formula, space group, system, theory, E_ad of F using r²SCAN [eV]
YCu4Pt2, P42/mnm, (211) surface, ML-r2SCAN meta-GGA, -1.77